Machine-learning estimates, not calculations

## film of Cu(100) [Fm-3m] on Ta$_{5}$B$_{6}$(010) [Cmmm]
ML-predicted r2SCAN+rVV10 results
W$_{sep}$: 4.8 J m-2

## film of MgSe$_{2}$(110) [Pa-3] on TbNiSb(100) [F-43m]
ML-predicted r2SCAN+rVV10 results
W$_{sep}$: 1.8 J m-2

## film of Pt$_{3}$Ge(101) [I4/mcm] on In(101) [I4/mmm]
ML-predicted r2SCAN+rVV10 results
W$_{sep}$: 2.5 J m-2

## film of YF$_{3}$(010) [Pnma] on RbIO$_{3}$(11-20) [R3m]
ML-predicted r2SCAN+rVV10 results
W$_{sep}$: 0.7 J m-2

## film of CoPt(100) [P4/mmm] on CuGaTe$_{2}$(110) [I-42d]
ML-predicted r2SCAN+rVV10 results
remark: this method failed a lab check: work of separation
W$_{sep}$: 2 J m-2

## Ag(001) coating on Sc-terminated ScB$_{2}$(11−21)
ML-predicted r2SCAN+rVV10 results
remark: this method has passed no lab check, and failed one on pairs that react
W$_{sep}$: 1.8 J m-2

## film of HfC(100) [Fm-3m] on K$_{2}$Te(110) [Fm-3m]
ML-predicted r2SCAN+rVV10 results
remark: this method failed a lab check: work of separation
W$_{sep}$: 0.5 J m-2

## P4/mbm YB4(110) on Fm-3m Pt(110)
ML-predicted r2SCAN+rVV10 results
W$_{sep}$: 5.1 J m-2

## Cr(110) coating on YB$_{2}$(10−11)
ML-predicted r2SCAN+rVV10 results
remark: this method has passed no lab check, and failed one on pairs that react
W$_{sep}$: 3.8 J m-2

## film of NiMnSb(100) [F-43m] on VB(111) [Cmcm]
ML-predicted r2SCAN+rVV10 results
W$_{sep}$: 3.7 J m-2

## film of HfMo$_{2}$(111) [Fd-3m] on SnS$_{2}$(0001) [P-3m1]
ML-predicted r2SCAN+rVV10 results
remark: this method failed a lab check: work of separation
W$_{sep}$: 3.7 J m-2

## film of Mo$_{2}$C(101) [Pbcn] on MgI$_{2}$(0001) [P-3m1]
ML-predicted r2SCAN+rVV10 results
remark: this method failed a lab check: work of separation
W$_{sep}$: 0.6 J m-2